Machine-learning estimates, not calculations

We ran estimated r2SCAN+rVV10 on hexagonal lithium peroxide (0001) covered by rhombohedral La4Ti3O12(01-12) and found that its work of separation is 1.5 J/m2.